ML estimates for known or invented materials.

Calculations on tetragonal Ta₄YS₈ [I4̄, tetragonal] with ML-r²SCAN yield a predicted band gap E_g of 0.00 eV.
With ML-r²SCAN, we obtain for tetragonal AuSn₃Rh₄Ba₂ [P4̄m2, tetragonal] an intraband plasma frequency of 3.26 eV.
Calculations on Ag4Cr2F [Cmcm] with ML-HSE06 yield a predicted band gap E_g of 0.00 eV.
Calculations on tetragonal CaMn₃Rh₄ [I4/mmm, tetragonal] with ML-r²SCAN yield an elastic shear modulus of 65 GPa.
Calculations on Cr on Si(111), with segregated Y with ML-r²SCAN yield an interface energy E_int of 0.50 J/m2.
Calculations on trigonal HfRb₂As₂S₆ [P3̄, trigonal] with ML-r2SCAN+rVV10 yield a hole effective mass of 1.68 mₑ.
With ML-r2SCAN+rVV10, we obtain for a (010)-oriented surface of monoclinic NiSc₃Si₃ [C2/m, monoclinic] a workfunction of 4.10 eV.
With ML-r2SCAN with HSE06 band edges, we obtain for an iron-for-cerium substitution in cubic ceric oxide (CeO₂) [Fm3̄m, cubic] (remark: further charges may be stable) a (0/+) charge transition level above the VBM of 1.20 eV.